Estimates, from a fitted model

# ML-estimated E_g [eV]
CoFeMnO₄ = 1.42
Zn₃As₂O₁₂H₃.₂N₄.₈ = 3.92
Ba2LaNbS6 = 1.54
Al₂BeTe₂Se₂ = 2.89
MgSiAs1.9P0.1 = 1.87
O₁₂Sb₄Si₃ = 4.69
K2Ga2SnSe6 = 2.01
Mg₅Te₄S = 3.36
Y₀.₂Al₀.₈N = 4.48
NdSr2Ta2GaO10 = 4.27
SiPtO = 1.81
Er₀.₆Ho₀.₄SeBO₂ = 3.15
AgMgBP₂ = 1.41
Sn₀.₅₆Ge₀.₄₄Te = 0.43
R3m MgGaSbSe = 1.55
ScBr3 = 3.95
CsLu₆.₉₅Sc₀.₀₅S₁₁ = 2.02
Ga₂O₂.₉₂Se₀.₀₈ = 4.58
LiNiP₀.₆V₀.₄O₄ = 2.82
DyRu₀.₀₄Fe₀.₉₆O₃ = 1.93
Ba₃Ce₂P₄S₁₆ = 2.86
Bi₀.₇₅La₀.₂₅I₃ = 1.81
CdLi₂S₂ = 3.19
Ho₄Nb₂S₁₁ = 1.47
CsK₂As₀.₀₂Sb₀.₉₈ = 1.07
TmBi₂S₄ = 1.10
BaSiAl₂S₆ = 4.05
AgVCs₂Cl₆ = 2.35
Nb₃Cs₃Ge₂Te₇O₃₀ = 3.40
KAg7S4 = 0.99
CsP₀.₉As₀.₁Se₄ = 2.08
La₂H₃N = 1.47